Neural-network predictions for possibly hypothetical materials.

Mg(0001)/CaWO<sub>4</sub>(001) (scheelite structure) interface / ML-r²SCAN+rVV10 with HSE06 band edges / electron barrier: 0.65 eV
Ru(0001)/Sr<sub>2</sub>TiO<sub>4</sub>(001) (K2NiF4 structure) interface / ML-r²SCAN+rVV10 with HSE06 band edges / electron barrier: 0.83 eV
Tl(0001)/CaO(110) (rock salt structure) interface / ML-r²SCAN+rVV10 with HSE06 band edges / electron barrier: 2.03 eV
Ni(111)/BaF<sub>2</sub>(111) (fluorite structure) interface / ML-r²SCAN+rVV10 with HSE06 band edges / electron barrier: 3.40 eV
Mo(110)/GaN(11−20) (wurtzite structure) interface / ML-r²SCAN+rVV10 with HSE06 band edges / electron barrier: 1.01 eV
Sb(0001)/ThO<sub>2</sub>(110) (fluorite structure) interface / ML-r²SCAN+rVV10 with HSE06 band edges / electron barrier: 4.56 eV
Sb(0001)/YTaO<sub>4</sub>(010) (M′-fergusonite structure) interface / ML-r²SCAN+rVV10 with HSE06 band edges / electron barrier: 1.52 eV
Sn(100)/LaGaO<sub>3</sub>(100) (orthorhombic perovskite structure) interface / ML-r²SCAN+rVV10 with HSE06 band edges / electron barrier: 1.71 eV
Cr(110) on BiOCl(001) (matlockite structure) / ML-r²SCAN+rVV10 with HSE06 band edges / electron barrier: -0.05 eV
Au(111) on LiF(001) (rock salt structure) / ML-r²SCAN+rVV10 with HSE06 band edges / electron barrier: 6.63 eV
CuPd(110) on Ca-ended CaTiO3(010) (orthorhombic perovskite structure) / ML-r²SCAN+rVV10 with HSE06 band edges / electron barrier: 1.50 eV
Cr(110)/ThO<sub>2</sub>(110) (fluorite structure) interface / ML-r²SCAN+rVV10 with HSE06 band edges / electron barrier: 2.03 eV
Al(001)/YF<sub>3</sub>(001) (β-YF3 structure) interface / ML-r²SCAN+rVV10 with HSE06 band edges / electron barrier: 3.52 eV
In(101)/CaCO<sub>3</sub>(10−14) (calcite structure) interface / ML-r²SCAN+rVV10 with HSE06 band edges / electron barrier: 3.27 eV
Sn(100)/ZrSiO<sub>4</sub>(101) (zircon structure) interface / ML-r²SCAN+rVV10 with HSE06 band edges / electron barrier: 2.75 eV
Mo(110)/SnO<sub>2</sub>(110) (rutile structure) interface / ML-r²SCAN+rVV10 with HSE06 band edges / electron barrier: -0.38 eV